To the reader: each result here is what a machine-learned model estimates the named functional would give, not a calculation or measurement. Some random noise has been added.

Surrogate r2SCAN+rVV10 predicts the relaxed adhesion energy (work per area to split the interface, minimized over which surface keeps the impurity) for Au(111)/Si-ended La2SiO5(010) (X1 oxyorthosilicate structure) with 1.4e15 Al atoms per square centimetre between film and substrate (remark: this method failed a lab check: a work of adhesion's change between two substrates) to be 1.4 J/m².
System: a complex of the Nb_i defect and one Au atom in an interstitial position at nearest-neighbour separation in zinc-blende BAs; functional: surrogate HSE06; binding energy (energy released when two neutral defects form a neutral pair): 1.5 eV.
Surrogate HSE06 pair binding energy (neutral charge states, negative if unbound) for zinc-blende GaSb containing Sn at a site normally held by Ga and substitutional P on the Sb site as nearest neighbours: 0.1 eV.
The value we adopt for the surrogate HSE06 neutral-pair binding energy (positive when the pair is more stable than its separate neutral parts) of SiGe, ordered as zinc blende (the real alloy is random) with interstitial Fe sitting right next to Sn at a site normally held by Ge is about 0.6 eV.
Note that the surrogate HSE06 defect-defect binding energy for an interstitial O atom paired with interstitial Pd at nearest-neighbour distance in SiC (F-43m) (remark: all defects neutral) is about 1.67 eV.
If you need the relaxed work of separation (impurity left on the energetically preferred surface) for the Ag(001)/B-type pentoxide-type Nb2O5(111) stack with an amount of C equivalent to 1/2 ML between the layers (remark: not checked against measurements), surrogate r2SCAN gives 0.4 J/m².
Evaluating the best-site segregation energy (interface minus semiconductor interior) for one Mn atom in an interstitial position in the interfacial region of Au2Ga/Si(110) (remark: an idealized interface) with surrogate r2SCAN gives -0.6 eV.
For a system consisting of the 1NN complex of an extra S atom between lattice sites with the O-on-Ge substitution in germanium, the surrogate HSE06 binding energy (cost of moving the two defects far apart, all species neutral) is 2.33 eV.
With surrogate r2SCAN, the best-site segregation energy for Co at an interstitial site at the plane of contact between amorphous In0.9P0.1O1.6 and Si(001) (remark: an idealized interface; a learned potential made the glass) is -0.6 eV.
With exchange and correlation described by surrogate HSE06, the pair binding energy (energy of the isolated neutral defects minus that of the neutral pair) for germanium containing interstitial vanadium and the Se-on-Ge substitution as nearest neighbours is 1.5 eV.
The surrogate HSE06 value of the defect-pair binding energy (all species neutral, positive for attraction) for Pd substituting for Ge in the first coordination shell of the Ru-on-Si substitution in SiGe (F-43m) is 0.2 eV.
Our surrogate r2SCAN estimate of the interfacial dopant segregation energy for Se substituting for Si at the interface that Si(110) forms with AuZn (remark: an idealized interface) is -2.37 eV.
Result for an extra vanadium atom between lattice sites at the junction of Ti2Ga3 and Si(001) (remark: an idealized interface), surrogate r2SCAN level, segregation energy (minimum dopant energy over interface sites minus its energy within the semiconductor): about -1.64 eV.
The surrogate r2SCAN prediction for the relaxed work of adhesion of an overlayer of Pt(111) on HfO2(101) (tetragonal zirconia structure) with 11.1 H atoms per square nanometre at the buried interface (remark: not checked against measurements) is 0.0 J/m2.
The table lists the surrogate r2SCAN best-site segregation energy (interface minus semiconductor interior) for an interface between HfSi2 and Ge(001) containing one H atom in an interstitial position (remark: an idealized interface) as -1.3 eV.
